Calculated results with some random noise added

- Si (silicon), In–Te defect pair (In_{Si}–Te_{Si}): approximate DFT-HSE06 pair binding energy for neutral defects (> 0 is attractive) 1.63 eV
- alpha-stannous oxide, K–N defect pair (K_{Sn}–N_{O}): approximate DFT-HSE06 pair binding energy for EF at the VBM (> 0 is attractive) -0.8 eV
- A-lanthana, Y–vacancy defect pair (Y_{La}–V_{La}): approximate DFT-HSE06 (remark: the host may rearrange around Y_La–v_La(0); the host may rearrange around v_La(0)) pair binding energy for neutral defects (> 0 is attractive) -0.08 eV
- ordered Hf0.5Zr0.5O2 (space group Pc, No. 7), Y–Y defect pair (Y_{Hf}–Y_{Zr}), an ordered alloy: approximate DFT-HSE06 pair binding energy for Y_{Hf} (q = -1) + Y_{Zr} (q = -1) → (Y_{Hf}-Y_{Zr}) (q = -2) (> 0 is attractive) -0.02 eV
- InGaZnO4 (space group P2/m), Mg on Zn's site next to interstitial H, an ordered alloy: approximate DFT-HSE06 pair binding energy for Mg_{Zn} (q = 0) + H_{i} (q = +1) → (Mg_{Zn}-H_{i}) (q = +1) (> 0 is attractive) 0.02 eV
- 4H-SiC (space group P63mc), Be on Si's site next to interstitial H: approximate DFT-HSE06 pair binding energy for neutral defects (> 0 is attractive) 4.02 eV
- baddeleyite (zirconium dioxide), Mg–Ti defect pair (Mg_{Zr}–Ti_{Zr}): approximate DFT-HSE06 (remark: the host may rearrange around Mg_Zr–Ti_Zr(+2); the host may rearrange around Mg_Zr(+1)) pair binding energy for Mg_{Zr} (q = +1) + Ti_{Zr} (q = +1) → (Mg_{Zr}-Ti_{Zr}) (q = +2) (> 0 is attractive) -0.32 eV
- corundum (aluminum oxide), C–Ga defect pair (C_{Al}–Ga_{Al}): approximate DFT-HSE06 pair binding energy for C_{Al} (q = +3) + Ga_{Al} (q = 0) → (C_{Al}-Ga_{Al}) (q = +3) (> 0 is attractive) 0.36 eV
- rutile germania, Al–vacancy defect pair (Al_{Ge}–V_{O}): approximate DFT-HSE06 pair binding energy for EF at midgap (> 0 is attractive) 0.52 eV
- alpha-quartz silicon dioxide, Ge–vacancy defect pair (Ge_{Si}–V_{O}): approximate DFT-HSE06 pair binding energy for Ge_{Si} (q = -1) + V_{O} (q = 0) → (Ge_{Si}-V_{O}) (q = -1) (> 0 is attractive) 2.01 eV
- monoclinic hafnia, F–Y defect pair (F_{O}–Y_{Hf}): approximate DFT-HSE06 pair binding energy for F_{O} (q = +1) + Y_{Hf} (q = -1) → (F_{O}-Y_{Hf}) (q = 0) (> 0 is attractive) 0.34 eV
- GaAs (gallium(III) arsenide), S–H defect pair (S_{As}–H_{i}): approximate DFT-HSE06 pair binding energy for neutral defects (> 0 is attractive) 1.71 eV